Estimates, from a fitted model

Columns: ML-estimated lattice constant c [Å]; ML-estimated coefficient of thermal expansion [10⁻⁶ K⁻¹]; ML-estimated Debye temperature [K]; ML-estimated enthalpy of formation from the elements [eV/atom]; ML-estimated volume modulus [GPa]
hexagonal Br$_6$Eu$_4$Se (P6$_3$mc) is 7.31 22 170 -2.38 31.8
hexagonal HNdPt (P$\bar{6}$2m) is 4.059 13 229 -0.92 108
CeGe2As2 (No. 139) is 15.01 14 279 -0.67 69
tetragonal N$_2$Na$_8$Se (I4$_1$md) is 9.13 31 323 -0.37 29.8
rhombohedral AgO$_6$SbSr$_3$ (R$\bar{3}$c) is 11.79 12 371 -2.39 107
rhombohedral B$_4$O$_{12}$Sr$_3$Y (R32) is 9.37 12 460 -3.16 89
Cs2NaPdF6 (I4/mmm) is 9.83 29 247 -2.51 35.7
hexagonal P$_2$RhSi$_3$ (P6$_3$/mmc) is 9.51 6.5 546 -0.47 132
Nb5Si3B (P63/mcm) is 5.54 8 549 -0.72 209
NdBr2 (P6/mmm) is 10.68 24 162 -2.01 22.8
AlHg2Cl5 (No. 140) is 12.42 39 133 -1.27 14.5
GdFeO4 (No. 141) is 7.87 7.1 403 -2.37 122
hexagonal Be$_{0.06}$Zn$_{0.94}$O (P6$_3$mc) is 6.35 5.0 442 -1.87 145
hexagonal Re$_{0.84}$Os$_{0.16}$ (P6$_3$/mmc) is 5.71 5.7 417 -0.09 378
rhombohedral CeNiPt$_4$Sb (R$\bar{3}$) is 10.21 11 228 -0.71 159
hexagonal NiTa$_3$Te$_6$ (P6$_3$22) is 10.61 13 174 -0.47 52
Cs3LiW2O8 (P63mc) is 9.36 27 186 -2.36 25.0
NaLiC2 (P42/mmc) is 10.29 30 386 -0.02 29.0
BK4O4Tl (I41/a) is 7.70 27 230 -1.82 30.5
tetragonal FeInO$_6$Te (P4$_2$/mnm) is 8.23 6.1 508 -1.56 183
tetragonal PbHf$_{0.2}$Ti$_{0.8}$Fe$_{0.008}$O$_3$ (P4mm) is 4.729 6.2 305 -2.55 78
tetragonal Hf$_{0.3}$Zr$_{0.7}$SiO$_4$ (I4$_1$/amd) is 6.25 3.4 672 -3.53 232
tetragonal O$_{16}$Si$_7$Zn$_2$ (P$\bar{4}$b2) is 8.79 2.8 590 -2.94 131
Au12S (R-3m) is 9.71 15 138 0.06 137
tetragonal Ni$_2$Si$_2$Yb (I4/mmm) is 9.61 12 348 -0.74 136
hexagonal OsSc$_6$Se$_2$ (P$\bar{6}$2m) is 4.235 12 295 -1.00 87
hexagonal Nb$_4$S$_8$Zn (P6$_3$/mmc) is 13.05 11 330 -1.18 88
trigonal Gd$_2$SSe$_2$ (P$\bar{3}$m1) is 8.34 12 238 -2.26 66
hexagonal C$_3$Ta$_5$ (P6$_3$/mcm) is 8.54 6.2 444 -0.70 286
tetragonal O$_2$Se$_2$Sr$_2$Zn$_3$ (I4/mmm) is 19.18 15 276 -1.84 68
tetragonal BiCrLa$_4$O$_9$ (P4$_1$2$_1$2) is 11.93 10 359 -3.12 114
TlRu0.8Au0.2F6 (R-3) is 12.58 23 172 -1.86 19.2